Estimated by a model fitted to DFT

At the ML-predicted HSE level, a nearest-neighbor W_Hf–Si_O pair in baddeleyite-type HfO2 shows a pair binding energy (Si_O^6+ + W_Hf^2+ -> (Si_O-W_Hf)^8+, positive means attraction) of -1.98 eV.
At the ML-HSE level, a nearest-neighbor V_Si–Co_Si pair in 4H-SiC (remark: shallow levels aren't counted) shows a (4-/3-) CTL above the VBM of 3.08 eV.
According to ML-predicted HSE, a nearest-neighbor S_O–Mn_Al pair in corundum (Al2O3) (remark: shallow levels aren't counted) has a (0/+) CTL above the VBM of 2.37 eV.
At the ML-predicted HSE level, C on O's site next to a vacancy of Zr in monoclinic ZrO2 (P21/c) shows a pair binding energy (n-type limit, EF = Ec, positive means attraction) of -1.48 eV.